(01-18) rhombohedral Mn2Pd4InAl surface (R-3m) by ML-r²SCAN => surface energy 1.33 J/m2
amorphous Ge74Si9As17 (at.%) by ML-r2SCAN+rVV10 (remark: a learned potential made the glass) => density 5.08 g/cm³
single-layer BiOCl on a TaS2 electrode by ML-r2SCAN+rVV10 => unrelaxed work of separation 0.23 J/m²
crystalline AlTc gate on a-HfO2, with 2 interfacial O atoms per nm² by ML-r²SCAN (remark: a learned potential made the glass; this method failed a lab check) => effective work function 4.24 eV
tetragonal CaNi2P2 (P4/nmm) by ML-PBEsol with spin–orbit coupling => phonon-limited resistivity at 300 K 27.2 μΩ cm
amorphous (La2O3)0.583(Ta2O5)0.359(ZrO2)0.058 by ML-r²SCAN (remark: a learned potential made the glass) => static dielectric constant 22.4
tetragonal Cs2La2Ti3O10 (I4/mmm) by ML-r²SCAN => hole mass 3.6 m_e
Ba2Mn(BO3)2 (R-3m) by ML-r2SCAN+U => shear modulus 36.8 GPa
(111) monoclinic LaYGa2O6 surface (C2) by ML-r²SCAN => surface energy 1.22 J/m2
rhombohedral Zr2In8Si3C3O10 (R-3m) by ML-r²SCAN => bulk modulus 108 GPa
tetragonal Sc4In5Fe6Ge15 (P4/mmm) by ML-r²SCAN => shear modulus 50 GPa
Ag2CdSnSe4 (I-42m), at 300 K by ML-r2SCAN+rVV10 => isotopically pure lattice thermal conductivity 0.54 W/(m K)